Predictions of a model fitted to DFT for known or invented materials (not calculations).

Formula & Symmetry & System & Method & Remark & Result \\
\hline
titanium niobium aluminum silicide (Ti$_{3}$Nb$_{2}$AlSi$_{2}$) & P422, no. 89 & - & ML-r2SCAN meta-GGA & without LO-TO splitting & top optical phonon 439 cm⁻¹ \\
amorphous Nb$_{0.8}$Ti$_{0.2}$O$_{2.4}$–Ga$_{2}$AsSb interface & - & - & ML-r2SCAN with hybrid band edges & a learned potential made the glass; this method failed a lab check & electron barrier 0.96 eV \\
Rh2SiSe5 & Pnnm & (101) surface & ML-r2SCAN meta-GGA & - & ionization potential 5.31 eV \\
TlCu$_{7}$Ni$_{9}$TeS$_{15}$ & Cmcm, no. 63 & - & ML-r2SCAN+rVV10 & - & plasma frequency 1.53 eV \\
ordered PbSe$_{0.2}$S$_{0.8}$ & I4/m, no. 87 & selenium-on-lead antisite & ML-DD-RSH-CAM & further charges may be stable & transition level above valence band (0/-1) 0.55 eV \\
intermetallic YZnNi$_{2}$ & Amm2, no. 38 & nickel vacancy (V$_\text{Ni}$) diffusion, path: the easiest & ML-r2SCAN on a learned potential's paths & - & migration barrier 0.84 eV \\
zirconium niobium germanide (ZrNb$_{2}$Ge$_{2}$) & P4/mbm, no. 127 & Zr_Nb + Nb_Zr antisite pair, charge: 0 & ML-r2SCAN meta-GGA & - & energy to exchange two nearby atoms 0.38 eV \\
amorphous SiO$_{2}$/HfO$_{2}$ gate stack with 50% Ba–50% Ge oxide dipole layer & - & - & ML-r2SCAN meta-GGA & a learned potential made the glass; this method failed a lab check; the HfO2 is largely crystalline & threshold shift -0.804 V \\
Hf$_{0.85}$Mg$_{0.15}$O$_{1.044}$N$_{0.538}$ glass & - & - & ML-r2SCAN meta-GGA & a learned potential made the glass & static dielectric constant 22.1 \\
scandium titanium nitride (Sc$_{8}$TiN$_{6}$) & R$\bar{3}$, no. 148 & - & ML-r2SCAN meta-GGA & - & predicted band gap 0.00 eV \\
La2GdTh4N7 & P1 & (11-1) surface & ML-r2SCAN meta-GGA & - & surface energy 1.17 J/m² \\
Si & Fd$\bar{3}$m, no. 227 & substitutional scandium impurity & ML-HSE06 hybrid DFT & further charges may be stable & transition level above valence band (0/-1) 0.36 eV \\